Estimates for ideal, clean interfaces

| formula | method | remark | result |
|---|---|---|---|
| Pnma Ni2Ge(100) on P63/mmc Ti3Al(10-10) | surrogate r²SCAN+rVV10 | - | work of separation per unit area 3.8 J m-2 |
| hexagonal C(0001)/As₂Se₃(010) interface | surrogate r²SCAN+rVV10 | this method failed a lab check: work of separation | work of separation per unit area 0.25 J m-2 |
| HfH₂(101)/BaGeO₃(001) interface | surrogate r²SCAN+rVV10 | this method failed a lab check: work of separation | work of separation per unit area 0.95 J m-2 |
| Re(0001) on HfO2(001) (tetragonal zirconia structure) | surrogate r²SCAN+rVV10 | this method failed a lab check: a work of adhesion's change between two substrates | interface separation energy 1.8 J m-2 |
| Cd(0001)/CaMg₂Sb₂(0001) interface | surrogate r²SCAN+rVV10 | this method failed a lab check: work of separation | work of separation per unit area 0.73 J m-2 |
| InTaO₄(110)/t-ZrO₂(100) interface | surrogate r²SCAN+rVV10 | - | work of separation per unit area 2.79 J m-2 |
| BaAgP(112̄0)/InSb(111)A interface | surrogate r²SCAN+rVV10 | - | work of separation per unit area 1.01 J m-2 |
| LiPb(112̄0)/TaN(101̄0) (P6̄m2) interface | surrogate r²SCAN+rVV10 | - | work of separation per unit area 1.22 J m-2 |